Within ML-r²SCAN+rVV10, amorphous germanium-arsenic-tellurium-selenium (15 at.% Ge, 4 at.% As, 44 at.% Te and 37 at.% Se) (remark: a learned potential made the glass) is found to have a mass density of 4.94 g cm⁻³.
A Zn dopant on an O site in barium strontium calcium oxide Ba₄SrCaO₆ in P1̄, No. 2 was studied in ML-r²SCAN with HSE06 band edges (remark: further charges may be stable), where its trap level Et − Ev (0/-1) equals 3.30 eV.
Within ML-HSE06, La₄SnSb₂Te in P2/m, No. 10 is found to have an estimated VBM–CBM gap of 0.00 eV.
A N dopant on a Se site in copper vanadium selenide in P4̄3m, No. 215 (in the growth that favours it most) was studied in ML-r²SCAN with HSE06 band edges (remark: further charges may be stable), where its midgap formation energy equals 2.00 eV.